formula; symmetry; system; functional; remark; result
Sr₃Cl₂F₄; I4/mmm, No. 139; -; ML-DFT-r2SCAN; -; r2SCAN electronic dielectric constant 2.56
Cs2Li2SiSe4; P-1; -; ML-r2SCAN and r2SCAN+rVV10; -; low-frequency dielectric constant 7.6
Sm₂Al₄Zn₆Ga₇Pt₃; P6̄m2, No. 187; -; ML-DFT-r2SCAN; -; ΔEf -0.54 eV/atom
C₆H₂₂CuN₄O₈; P1̄, No. 2; -; ML-r2SCAN+rVV10; -; ΔEf -0.60 eV/atom
TiHf5N5; C2/m; -; ML-DFT-r2SCAN; -; ħω_p (r²SCAN) 3.88 eV
AuRhS2; C2/c; -; ML-DFT-r2SCAN; -; ΔEf -0.40 eV/atom
In₀.₀₆₂₅Ga₀.₉₃₇₅P₀.₇₅Sb₀.₂₅/AlP heterostructure on GaAs(001); -; -; ML-HSE06 + spin-orbit coupling; this method failed a lab check; electron barrier from In₀.₀₆₂₅Ga₀.₉₃₇₅P₀.₇₅Sb₀.₂₅ into AlP -0.64 eV
amorphous Ga48Sn29Sr23 oxide; -; -; ML-DFT-r2SCAN; a learned potential made the glass; zero-frequency dielectric constant 12.6
Sm4SrCa15; P4/mmm; -; ML-DFT-r2SCAN; -; ΔEf 0.05 eV/atom
(110) ZnS surface; F4̄3m, No. 216; -; an ML model of the study of adsorption in HSE06+D4 (starting from r2SCAN's structures); -; adsorption energy of sulfur from HSE06 with the D4 dispersion correction 0.97 eV
IrPAs; Pbca, No. 61; oxygen dopant on a phosphorus site; ML-r2SCAN with HSE06 band edges; further charges may be stable; charge-state transition level (1+/0) referenced to the VBM 0.68 eV
AlₓGa₁₋ₓAs (x = 0.125)/In₀.₀₆₂₅Ga₀.₉₃₇₅As₀.₇₅P₀.₂₅ heterostructure on GaP(001); -; -; ML-HSE06 + spin-orbit coupling; this method failed a lab check; hole barrier from Al₀.₁₂₅Ga₀.₈₇₅As into In₀.₀₆₂₅Ga₀.₉₃₇₅As₀.₇₅P₀.₂₅ 0.04 eV
LiCu2AsS4; I-42m; (101) surface; ML-r2SCAN+D4; -; IP 5.13 eV
Ti2Ni4Ge2MoO15; P1; -; ML-r2SCAN+U; -; mh* 5.8 m₀
Mo2B on Ge(110); -; -; ML-r2SCAN with HSE06 band edges; this method failed a lab check; ΦBn 0.49 eV
Al; -; tantalum dissolved at low concentration; ML-DFT-r2SCAN; -; solution energy relative to the elemental solute -0.74 eV
Sc₂ZnSiPd₅Ru; P4/mmm, No. 123; -; ML-DFT-r2SCAN; -; shear modulus G 61 GPa
MgNb₆O₁₆; Cm, No. 8; -; ML-r2SCAN and HSE06; -; low-frequency dielectric constant 35.9
TmBiTe3; R-3m; Tm and Te on each other's sites, charge: 0; ML-r2SCAN+rVV10; -; close anti-site pair energy 4.52 eV
Hf₂Zr₂BiP; I4mm, No. 107; -; ML-DFT-PBEsol; -; K0 129 GPa
Li₂Hg₂Te₃O₁₂; P2₁/c, No. 14; -; ML-DFT-r2SCAN; -; estimated band gap 1.56 eV
Re; P6₃/mmc, No. 194; scandium dissolved at low concentration; ML-DFT-r2SCAN; -; solution energy relative to the elemental solute 0.61 eV
RuPt₃O₈; Immm, No. 71; oxygen vacancy (V_O) diffusion, path: the easiest; ML-r2SCAN on a learned potential's paths; -; migration energy 2.39 eV
C10H6Cl4CuF2N2; P-1; -; ML-r2SCAN+rVV10; -; mh* 14.9 m₀
(031) KLuW₂O₈ surface; Pbcn, No. 60; -; ML-DFT-r2SCAN; -; surface energy γ 0.52 J m-2
cubic YPt₃(110) contact on fluorite ThO₂(110), coincidence cell 2; -; -; ML-r2SCAN+rVV10 with HSE06 band edges; this method failed a lab check; ΦBn 2.47 eV
Gd3V3CuGeS10; P-1; -; ML-DFT-HSE06; -; high-frequency relative permittivity 8.9
a-Ge-Y-La-O-N (cation ratio Ge:Y:La = 74:21:5, N/(N+O) = 0.28); -; -; ML-DFT-HSE06; a learned potential made the glass; estimated band gap including tail states 3.81 eV
monolayer GaS/Ca₂N; -; -; ML-r2SCAN+rVV10; -; rigid work of separation 1.38 J m-2
Pb₂PdBr₆; P2₁/c, No. 14; -; ML-r2SCAN+rVV10; -; shear modulus G 10.9 GPa
(011) C₂₆F₂₆O₂V₁₀S₁₄ surface; P1̄, No. 2; -; ML-r2SCAN+D4; -; IP 5.73 eV
SrCa₂Cd₂S₅; R3m, No. 160; -; ML-r2SCAN+rVV10; -; ΔEf -1.78 eV/atom